{"compound": "Ta3Au/AlN(0001) interface", "method": "ML-r2SCAN with HSE06 band edges", "remark": "this method failed a lab check", "Schottky barrier to the conduction band [eV]": 2.54}
{"compound": "BaZrO3/La0.5Bi0.5ScO3 on LaInO3(001)", "method": "an ML model of a dielectric-dependent hybrid+SOC", "remark": "this method failed a lab check", "barrier height for electrons going from BaZrO3 to La0.5Bi0.5ScO3 [eV]": -0.39}
{"compound": "amorphous Sc45Se37Al18 oxide", "method": "ML-r²SCAN", "remark": "a learned potential made the glass", "formation energy [eV/atom]": -2.67}
{"compound": "junction between β-Al0.75Ga1.25O3 and β-Al0.75In0.5Ga0.75O3 on β-Al0.5In0.25Ga1.25O3(−201)", "method": "an ML model of a dielectric-dependent hybrid+SOC", "remark": "this method failed a lab check", "barrier height for electrons going from β-Al0.75Ga1.25O3 to β-Al0.75In0.5Ga0.75O3 [eV]": -0.31}
{"compound": "Mg4ZnSb5", "space_group": "P-1", "method": "ML-r²SCAN", "compression modulus [GPa]": 42.5}
{"compound": "amorphous Si92Al8 oxynitride with 22% N", "method": "ML-r²SCAN", "remark": "a learned potential made the glass", "formation energy [eV/atom]": -2.43}
{"compound": "ordered AlAs0.5Sb0.5", "space_group": "P3m1", "system": "(11-20) surface", "method": "ML-r²SCAN", "valence band maximum below the vacuum level [eV]": 5.11}
{"compound": "MnTiO3(0001) with a RuSe2(100) overlayer", "method": "ML-r2SCAN+rVV10 with HSE06 band edges", "barrier height for holes going from RuSe2 to MnTiO3 [eV]": -0.06}
{"compound": "TlMg2OsF6", "space_group": "I-4", "method": "ML-r2SCAN+U", "formation energy from the elements [eV/atom]": -2.71}
{"compound": "LiYAl2Au3", "space_group": "Fd-3m", "method": "ML-r²SCAN", "estimated electronic band gap [eV]": 0.00}
{"compound": "RhIn2Ga", "space_group": "Cmcm", "method": "ML-r²SCAN", "estimated electronic band gap [eV]": 0.00}
{"compound": "TlGaSb2", "space_group": "P212121", "system": "neutral Ga vacancy, Ga-rich", "method": "ML-r2SCAN+rVV10", "defect formation energy [eV]": 1.53}
{"compound": "Rb4Si5O12", "space_group": "P-4", "method": "ML-r2SCAN+rVV10", "effective hole mass [m₀]": 15.4}
{"compound": "MnSi12H12", "space_group": "C2/m", "method": "ML-r2SCAN+rVV10", "effective hole mass [m₀]": 1.74}
{"compound": "Sr2Bi2O2S3", "space_group": "C2/m", "method": "ML-r2SCAN+rVV10", "effective hole mass [m₀]": 0.54}
{"compound": "amorphous Si58Pb42 oxide", "method": "ML-r2SCAN with HSE06's shift", "remark": "a learned potential made the glass; this method failed a lab check", "estimated band gap energy by the Tauc method [eV]": 4.14}